About these data: all values are estimated by a machine-learned model of the named method and are neither calculated nor measured. Some random noise has been added.

For the N_i defect in the first coordination shell of one P atom in place of a host Hf atom in HfZrO4, the ML-HSE06 binding energy (separated minus paired, all defects neutral) is 4.60 eV.
If you need the pairwise binding energy for one Ti atom in an interstitial position immediately neighbouring a single Ni interstitial in zinc-blende ZnTe (remark: all defects neutral), ML-HSE06 gives about 1.3 eV.
With exchange and correlation described by ML-HSE06, the neutral complex binding energy for the first-neighbour pair formed by Mo substituting for Al and substitutional P on the O site in θ-Al2O3 is 1.82 eV.
If you need the pairwise binding energy for hexagonal La2O3 containing an interstitial Sc atom and As at a site normally held by La as nearest neighbours (remark: all defects neutral), ML-HSE06 gives 2.98 eV.
The binding energy that ML-HSE06 assigns to the Ti adatom with Au occupying one Mo site as its nearest neighbour in monolayer MoS2 (remark: all defects neutral) is 5.3 eV.
ML-HSE06 puts the pair binding strength (energy by which the neutral pair lies below its separate neutral constituents) for Zn at an interstitial site next to one Sb atom in place of a host In atom in InGaAs2 (P-4m2) at 0.12 eV.
This section concerns a complex of C at a site normally held by In and Te occupying one P site at nearest-neighbour separation in InP (F-43m), whose neutral complex binding energy in ML-HSE06 is 1.1 eV.
When an extra Na atom on the monolayer adjacent to one Si atom in place of a host S atom in monolayer MoS2 is treated with ML-HSE06, the pair binding strength (energy by which the neutral pair lies below its separate neutral constituents) is 2.0 eV.
For the nearest-neighbour configuration of the Hf_i defect and the C_i defect in ZnSe (remark: all defects neutral), the pair binding energy at the ML-HSE06 level of theory is 4.1 eV.
